Surrogate-model predictions for possibly hypothetical materials (not simulated directly)

ML-r²SCAN run on CaNi5Sb3Ti5 (Imm2) finished: predicted electronic band gap = 0.0 eV
ML-r²SCAN run on PtWNi6 (P4/mmm), (201) surface finished: WF = 5.0 eV
ML-r2SCAN with HSE06 band edges run on GeRhTe (Pbca), point defect As_Te (remark: further charges may be stable) finished: (−1/0) charge transition level above the VBM = 0.0 eV
ML-r2SCAN with HSE06 band edges run on GeO2 (P3121), Sb on Ge's site, in the growth that favours it most (remark: further charges may be stable) finished: defect formation energy at mid-gap = 0.6 eV
ML-HSE06 run on Ag4Br6Cs3I3Li2 (P-4m2), (112) surface, from the bulk band edges finished: ionization potential (IP) = 6.0 eV
ML-r²SCAN run on GeSnSr (P3m1), Sr and Sn on each other's sites, charge: 0 finished: E_f (close antisite pair) = 2.4 eV
ML-r2SCAN+rVV10 run on AgCl3K2 (Imm2) finished: effective mass of holes = 2.1 m₀
ML-HSE06 run on glassy Si–Ti–Mg–O (19.7 at.% Si, 11.4 at.% Ti, 3.4 at.% Mg and 65.5 at.% O) (remark: a learned potential made the glass) finished: predicted band gap including tail states = 4.4 eV
ML-HSE06 run on CaCe4Li8Se20Sr7 (C2/m) finished: predicted electronic band gap = 1.9 eV
ML-r2SCAN+rVV10 run on Pd4Te6V6Zn5 (Pmmm) finished: incompressibility = 81 GPa
an ML model of a learned potential run on glassy Sc17.2Al13.6La9.2O60 finished: mass per unit volume = 4.3 g/cm3
ML-r2SCAN+rVV10 run on P-3m1 CaMg2N2(0001) on Fd-3m Ge(100) (remark: this method failed a lab check) finished: work of separation = 1.1 J m-2